Values estimated by a neural network for known or invented materials

- CsCa12C4O18(SO4)2F (No. 166), at 300 K: ML-r2SCAN median lifetime (heat carriers) 3.72 ps